Surrogate-model predictions for possibly hypothetical materials:

| crystal | space group | method | B_0 [GPa] |
|---|---|---|---|
| Ta2Ge2O7 | Fd-3m | ML-DFT-r2SCAN | 196 |
| Hf₂Mg₁₂CdFeB₁₂O₃₆ | R3m | ML-DFT-r2SCAN | 164 |
| AgInZrSe₃ | C222 | ML-r²SCAN+rVV10 | 37.5 |
| Ni₅LaTe₂ | I4/mmm | ML-DFT-r2SCAN | 36.4 |
| NiZr₂B₆ | P6₃/mmc | ML-DFT-PBEsol | 245 |
| YTi6GaN10 | P-3 | ML-DFT-r2SCAN | 213 |
| TiFePdAl | I4̄m2 | ML-DFT-r2SCAN | 157 |
| FeNi₂Te | I4/mmm | ML-DFT-r2SCAN | 43.7 |
| V₅N₁₂ | R3̄m | ML-DFT-r2SCAN | 190 |
| V2FeCoSi2RuRh | C2/m | ML-DFT-r2SCAN | 237 |
| Rb₂PrF₅ | Pnma | ML-r²SCAN+rVV10 | 43.8 |
| FrNa2SbS4 | I-42m | ML-r²SCAN+rVV10 | 22.0 |
| GaOF | Pmmn | ML-DFT-r2SCAN | 96 |
| Li₂Mn₂C₁₂O₁₂·2H₂O | P2₁/c | ML-r²SCAN+rVV10 | 42.0 |
| Pd₂Zr₂Zn | I4/mmm | ML-DFT-r2SCAN | 142 |
| Ba₃Ca₄LaCu₄PtAu₃ | Pmm2 | ML-DFT-r2SCAN | 36.9 |
| YNi₃Al₉ | P42₁2 | ML-DFT-r2SCAN | 120 |
| Ti3PdAg2 | Pmmm | ML-DFT-r2SCAN | 126 |
| Na₂ZnGeS₄ | I4̄ | ML-DFT-r2SCAN | 37.2 |
| CsK₂LiGe₄ | Pnma | ML-DFT-r2SCAN | 16.5 |
| Hf₆WSb₂ | P6̄2m | ML-DFT-r2SCAN | 129 |
| Ac2Mo2O7 | I41/a | ML-r²SCAN+U | 174 |
| Zr₂VCr₃Fe₃Mo₂ | P6̄m2 | ML-DFT-PBEsol | 223 |
| SrMnF₆ | R3̄m | ML-r²SCAN+U | 68 |
| Th3PdSi | Cmmm | ML-DFT-r2SCAN | 86 |
| SrSnS3 | P21/c | ML-DFT-r2SCAN | 32.1 |
| HgAl4P4Te | Imm2 | ML-r²SCAN+rVV10 | 77 |
| Y₁₂As₃PS₆N₂ | P3m1 | ML-DFT-r2SCAN | 97 |
| Cd₂CrO₄ | P4/mbm | ML-r²SCAN+U | 133 |
| Mn₃As₂O₉ | P6₃/m | ML-DFT-r2SCAN | 75 |
| YThCu₆Be₄ | P6/mmm | ML-DFT-r2SCAN | 119 |
| BaTaH₇ | P2₁ | ML-DFT-r2SCAN | 45.9 |